trigonal Sr$_3$Ge$_6$O$_9$N$_4$ (P3) by ML-r2SCAN meta-GGA (remark: without LO-TO splitting) → highest Γ-point phonon frequency 929 cm-1
monoclinic Rb$_2$Mo$_3$O$_{10}$ (rubidium trimolybdate) (C2/c) by ML-r2SCANh (remark: without LO-TO splitting) → highest Γ-point phonon frequency 994 cm-1
AlH6RhC10O8 (P-6m2) by ML-r2SCAN meta-GGA (remark: without LO-TO splitting) → highest Γ-point phonon frequency 3397 cm-1
orthorhombic AgPd$_2$Rh$_2$ (Immm) by ML-r2SCAN meta-GGA (remark: without LO-TO splitting) → highest Γ-point phonon frequency 222 cm-1
orthorhombic PbCu$_2$GeS$_4$ (Ama2) by ML-r2SCAN meta-GGA (remark: without LO-TO splitting) → highest Γ-point phonon frequency 383 cm-1
monoclinic LaVO$_5$ (Cm) by ML-r2SCAN+U (remark: without LO-TO splitting) → highest Γ-point phonon frequency 1118 cm-1
trigonal Ga$_2$Ca$_2$SeS$_4$ (P$\bar{3}$m1) by ML-r2SCAN+rVV10 (remark: without LO-TO splitting) → highest Γ-point phonon frequency 425 cm-1
orthorhombic Mg$_3$Si$_4$C$_2$N$_6$ (Pmn2$_1$) by ML-r2SCAN meta-GGA (remark: without LO-TO splitting) → highest Γ-point phonon frequency 1465 cm-1
SnBa3Te4 (I-42m) by ML-HSEsol (remark: without LO-TO splitting) → highest Γ-point phonon frequency 121 cm-1
tetragonal CuBO$_4$H$_4$Br (P4/n) by ML-r2SCAN meta-GGA (remark: without LO-TO splitting) → highest Γ-point phonon frequency 3575 cm-1
cubic Mg$_4$B$_6$O$_{13}$ (I$\bar{4}$3m) by ML-r2SCAN meta-GGA (remark: without LO-TO splitting) → highest Γ-point phonon frequency 1116 cm-1
monoclinic Cs$_2$Y$_2$AlTe$_6$Pd (P2/m) by ML-r2SCAN+rVV10 (remark: without LO-TO splitting) → highest Γ-point phonon frequency 300 cm-1